Surrogate-model predictions

Within estimated r²SCAN+rVV10, Pb (001)/rock salt-type VC (001) (remark: this method has passed no lab check, and failed one on pairs that react) is found to have a work of separation (WoS) of 0.9 J/m2.

cubic SrMg (110)/orthorhombic SrHfO$_3$ (001) was studied in estimated r²SCAN+rVV10 (remark: this method failed a lab check: work of separation), where its work of interfacial separation equals 1.6 J/m2.

Within estimated r²SCAN+rVV10, Bi (0001)/TiAl-terminated antiperovskite-type Ti$_3$AlN (111) (remark: this method has passed no lab check, and failed one on pairs that react) is found to have a work of separation (WoS) of 1.4 J/m2.

fcc Ag (111)/orthorhombic Sr$_2$SnS$_4$ (010) was studied in estimated r²SCAN+rVV10 (remark: this method failed a lab check: work of separation), where its work of interfacial separation equals 0.6 J/m2.

Within estimated r²SCAN+rVV10, MAX-phase Ti$_2$GaN (0001)/orthorhombic Fe$_3$C (010) is found to have a work of interfacial separation of 4.9 J/m2.

Within estimated r²SCAN+rVV10, P63/m Nb3S4(10-10) on C2/m Nb2Se(100) is found to have a work of interfacial separation of 2.2 J/m2.

delafossite PtCoO$_2$ (0001)/monoclinic CuAl (10-1) was studied in estimated r²SCAN+rVV10, where its work of interfacial separation equals 5.5 J/m2.

cubic TmAu (111)/monoclinic Ga$_4$GeO$_8$ (20-1) was studied in estimated r²SCAN+rVV10 (remark: this method failed a lab check: work of separation), where its work of interfacial separation equals 1.7 J/m2.

Fddd TiGe2(111) on Pnnm RuAs2(010) was studied in estimated r²SCAN+rVV10 (remark: this method failed a lab check: work of separation), where its work of interfacial separation equals 1.7 J/m2.

L12 Ni$_3$Si (110)/c-BN (110) was studied in estimated r²SCAN+rVV10 (remark: this method failed a lab check: work of separation), where its work of interfacial separation equals 2.7 J/m2.

hexagonal Co (0001)/cubic Nb$_3$Pt (111) was studied in estimated r²SCAN+rVV10, where its work of interfacial separation equals 4 J/m2.

Within estimated r²SCAN+rVV10, rhombohedral ZnCO$_3$ (10-14)/orthorhombic CrSBr (001) is found to have a work of interfacial separation of 0.3 J/m2.

Within estimated r²SCAN+rVV10, tetragonal BaHI (001)/orthorhombic Si$_2$CN$_4$ (100) is found to have a work of interfacial separation of 0.3 J/m2.

Within estimated r²SCAN+rVV10, Fm-3m Co2MnSi(111) on Fm-3m Al(110) is found to have a work of interfacial separation of 4.2 J/m2.

Within estimated r²SCAN+rVV10, rhombohedral PdCoO$_2$ (0001)/orthorhombic V$_6$Si$_5$ (010) is found to have a work of interfacial separation of 5.4 J/m2.

orthorhombic MoP$_2$ (010)/tetragonal TiAl$_3$ (112) was studied in estimated r²SCAN+rVV10, where its work of interfacial separation equals 2.3 J/m2.

Fm-3m Cu(110) on Imma Zn2SnO4(010) [spinel (110)] was studied in estimated r²SCAN+rVV10 (remark: this method failed a lab check: work of separation), where its work of interfacial separation equals 2.2 J/m2.

orthorhombic CuTe (001)/rhombohedral ScAlCO (01-12) was studied in estimated r²SCAN+rVV10 (remark: this method failed a lab check: work of separation), where its work of interfacial separation equals 0.5 J/m2.

Within estimated r²SCAN+rVV10, cubic Ba$_3$SnO (100)/β′-NbRu (111) is found to have a work of interfacial separation of 2.5 J/m2.

hcp Er (0001)/hexagonal HfB$_2$ (0001) was studied in estimated r²SCAN+rVV10, where its work of interfacial separation equals 5 J/m2.

Within estimated r²SCAN+rVV10, tetragonal BaTiO$_3$ (100)/defect chalcopyrite ZnIn$_2$Se$_4$ (100) is found to have a work of interfacial separation of 0.4 J/m2.

cubic ScPt (110)/monoclinic Sc$_2$Si$_2$O$_7$ (010) was studied in estimated r²SCAN+rVV10 (remark: this method failed a lab check: work of separation), where its work of interfacial separation equals 1.6 J/m2.

Within estimated r²SCAN+rVV10, hexagonal LiPd (10-11)/rhombohedral MgB$_9$N (0001) (remark: this method failed a lab check: work of separation) is found to have a work of interfacial separation of 2.9 J/m2.

P-6m2 MoP(10-10) on F-43m CuBr(100) was studied in estimated r²SCAN+rVV10 (remark: this method failed a lab check: work of separation), where its work of interfacial separation equals 0.9 J/m2.